Calculated results with some random noise added

approximate HSE06 gives C at a Ga site paired with substitutional Zn on the Ga sublattice in wurtzite GaN a binding energy (Fermi level at the valence band's top) of 1.49 eV.